Surrogate-model predictions for possibly hypothetical materials:

When Se on Li's site in LiGeSe2 (space group P21/c) is calculated with ML-r2SCAN with HSE06 band edges (remark: further charges may be stable), the acceptor ionization energy (0/-1) is 1.1 eV.
We ran ML-r2SCAN+rVV10 on the (110) surface of Sr4SnSe5 (space group I4) (from the bulk band edges) and found that its ionization potential (IP) is 4.6 eV.
When Ni2TiGe (space group Fm-3m) is calculated with ML-r2SCAN meta-GGA, the elastic shear modulus is 37 GPa.
When VIr3/Ga2AsP(110) is calculated with ML-r2SCAN meta-GGA, the interfacial energy γ is 1.0 J m⁻².
We ran ML-HSE06+SOC on the interface of AlAs with InxAl1−xSb (x = 0.1875) on a (001) GaP substrate (remark: this method failed a lab check) and found that its valence band step from In0.1875Al0.8125Sb to AlAs is -1.4 eV.
When Fm-3m NaCl(110) on R-3m KPrS2(10-14) is calculated with ML-r2SCAN+rVV10 with HSE06 band edges (remark: 4f levels left out), the valence band step from KPrS2 to NaCl is -2.3 eV.
We ran ML-r2SCAN meta-GGA on IrGa15Bi8P8 (space group C2) and found that its B0 is 61 GPa.
We ran ML-r2SCAN+rVV10 with HSE06 band edges on the interface between Ag(111) and BaF2(110) and found that its ΦBn is 4.2 eV.